Estimated by a model fitted to DFT

{"formula": "sapphire (Al₂O₃)", "case": "Na_Al–Be_Al center", "xc": "ML-estimated hybrid DFT (HSE06)", "Eb (positive means attraction) for Be_Al⁻ + Na_Al⁻ ⇌ (Be_Al-Na_Al)²⁻ [eV]": 0.45}
{"formula": "HfZrO₄", "sg": "Pc", "case": "Ta_Hf–C_Zr center, an ordered alloy", "xc": "ML-estimated hybrid DFT (HSE06)", "Eb (positive means attraction) for C_Zr²⁻ + Ta_Hf⁰ ⇌ (C_Zr-Ta_Hf)²⁻ [eV]": 0.79}
{"formula": "zinc-blende InP", "case": "Na_In–Be_In center", "xc": "ML-hybrid DFT (HSE06)", "Eb (positive means attraction) for Be_In⁻ + Na_In⁰ ⇌ (Be_In-Na_In)⁻ [eV]": 0.44}
{"formula": "wurtzite ZnO", "case": "Hᵢ–Nb_Zn center", "xc": "surrogate hybrid DFT (HSE06)", "Eb (positive means attraction) for EF = Ev + Eg/2 [eV]": -1.18}